Estimates for ideal, clean interfaces

tetragonal TiAlN2(110) [rock salt (100)]/cubic iron(110) junction by ML-predicted r2SCAN+rVV10 -> work of separation 2.44 J m-2
orthorhombic BaPdS2(110)/rhombohedral LiRhO2(10-14) junction by ML-predicted r2SCAN+rVV10 -> work of separation 1.14 J m-2
face-centered cubic platinum(100)/cubic TaIr3(111) junction by ML-predicted r2SCAN+rVV10 -> work of separation 5.05 J m-2
Fm-3m Co2MnSi(110) on Pm-3m BaMoO3(100) by ML-predicted r2SCAN+rVV10 -> work of separation 2.11 J m-2
monoclinic Ni3Sn4(100)/rhombohedral titanium(III) oxide (01-12) junction by ML-predicted r2SCAN+rVV10 -> work of separation 1.79 J m-2
tetragonal pentaniobium trisilicide (100)/α-Ta(100) junction by ML-predicted r2SCAN+rVV10 -> work of separation 4.38 J m-2
cubic lanthanum hexaboride (111)/orthorhombic V3B4(001) junction by ML-predicted r2SCAN+rVV10 -> work of separation 3.01 J m-2
orthorhombic SrSn(010)/hexagonal niobium nitride (10-10) junction by ML-predicted r2SCAN+rVV10 -> work of separation 1.33 J m-2
L12 ThRh3(110)/cubic MgAu(110) junction by ML-predicted r2SCAN+rVV10 -> work of separation 3.17 J m-2
cubic iridium(110)/tetragonal Hf2Ge(112) junction by ML-predicted r2SCAN+rVV10 -> work of separation 5.55 J m-2
V-terminated A15-structured trivanadium silicide (111) with a niobium(110) overlayer by ML-predicted r2SCAN+rVV10 (remark: this method has passed no lab check, and failed one on pairs that react) -> work of separation 4.35 J m-2
α-W(110)/cubic LaCd(110) junction by ML-predicted r2SCAN+rVV10 -> work of separation 3 J m-2
cubic tantalum carbide (100)/rhombohedral RbSmSe2(0001) junction by ML-predicted r2SCAN+rVV10 (remark: this method failed a lab check: work of separation) -> work of separation 0.26 J m-2
tetragonal PdHg(101)/tetragonal Ti3Ge(110) junction by ML-predicted r2SCAN+rVV10 -> work of separation 2.6 J m-2
tetragonal Zr9S2(001)/wolframite-type zinc tungstate (010) junction by ML-predicted r2SCAN+rVV10 (remark: this method failed a lab check: work of separation) -> work of separation 2.64 J m-2
orthorhombic ZrPtGe(100)/orthorhombic platinum digermanide (110) junction by ML-predicted r2SCAN+rVV10 -> work of separation 3.27 J m-2
Mg-terminated aluminium diboride-structured magnesium diboride (0001) with a copper(111) overlayer by ML-predicted r2SCAN+rVV10 (remark: this method has passed no lab check, and failed one on pairs that react) -> work of separation 2.82 J m-2
hexagonal tantalum diboride (10-12)/tetragonal niobium phosphide (103) junction by ML-predicted r2SCAN+rVV10 -> work of separation 2.93 J m-2
tetragonal TaMoN(001)/hexagonal technetium(0001) junction by ML-predicted r2SCAN+rVV10 -> work of separation 2.86 J m-2
Fm-3m PrH2(111) on Cmcm BaPdS2(010) by ML-predicted r2SCAN+rVV10 (remark: this method failed a lab check: work of separation) -> work of separation 0.97 J m-2
tetragonal MnGa(001)/orthorhombic perovskite SRO(010) junction by ML-predicted r2SCAN+rVV10 -> work of separation 4.99 J m-2
fcc copper(100)/cubic Ca3SnO(110) junction by ML-predicted r2SCAN+rVV10 (remark: this method failed a lab check: work of separation) -> work of separation 1.4 J m-2
orthorhombic Nb5B6(010)/zircon-type hafnium silicate (101) junction by ML-predicted r2SCAN+rVV10 (remark: this method failed a lab check: work of separation) -> work of separation 2.27 J m-2
face-centered cubic platinum(100)/tetragonal copper tungsten sulfide (001) junction by ML-predicted r2SCAN+rVV10 (remark: this method failed a lab check: work of separation) -> work of separation 1.64 J m-2